# Values estimated by a neural network

ML-r²SCAN+U run on CrNbMoO6 (P-1, triclinic) finished: μ_0M_s = 0.404 T
ML-r2SCAN meta-GGA run on LaAgZn (C2/m) finished: width of the energy range where the principal components of Re ε differ in sign = 0.000 eV
ML-r2SCAN meta-GGA run on TiPdPt (Pnma, orthorhombic) finished: total density of states (TDOS) at EF = 0.477 per eV per atom
ML-r2SCAN meta-GGA run on TiV(PO4)3 (R3c, rhombohedral) finished: electron effective mass in the ab plane = 6.5 m_0
ML-r²SCAN+rVV10 run on bcc W (100)/ZrGeO4 (001) interface finished: interface dipole Δ = 0.07 eV
ML-r²SCAN+U run on Co5C2O8F6 (C2/c, monoclinic) finished: predicted fundamental gap including spin–orbit effects = 1.46 eV
ML-r²SCAN+rVV10 run on Y6Mg4Ga5Pd5 (R3m) finished: elastic constant C12 = 61 GPa
ML-r²SCAN+rVV10 run on Fm-3m SrO(100) on R-3c Ga2O3(0001) finished: shortest film–substrate distance = 1.88 angstrom